Machine-learning estimates, not calculations

AlAs, N substituting As and migrating via a As vacancy with charge +1, zinc-blende | estimated r2SCAN | migration barrier: 2.66 eV
ZrO2 (P42/nmc), Mo on Zr moving with a neighbouring V_Zr in the -2 charge state, tetragonal | ML-estimated r2SCAN | migration barrier: 3.35 eV
SnO2 (P42/mnm), interstitially diffusing Br in charge state -1, rutile | ML-estimated r2SCAN | energy barrier for diffusion (excluding formation): 0.3 eV
SiC, N in interstitial configuration [+1], 4H | estimated r2SCAN | long-range migration barrier: 2.36 eV
GeO2 (P42/mnm), +3 state of I_O–V_O pair, rutile | ML-predicted r2SCAN | rate-limiting migration barrier: 2.9 eV
Al2O3 (C2/m), Cr migration by the interstitial mechanism, θ-phase, charge +2 | ML-r2SCAN | migration barrier: 0.77 eV
HfO2, Fe(i)(0), polar orthorhombic | ML-estimated r2SCAN | migration energy: 1.51 eV
YOF (R-3m), Si interstitial with charge 0, rhombohedral | surrogate r2SCAN | hopping barrier for long-range diffusion: 1.49 eV
BN (P63/mmc), migration of interstitial cadmium, hexagonal, charge 0 | ML-estimated HSE06 | diffusion barrier: 0.11 eV
In2O3 (Ia-3), Ga(i) with charge +3, bixbyite | ML-predicted r2SCAN | hopping barrier for long-range diffusion: 1.02 eV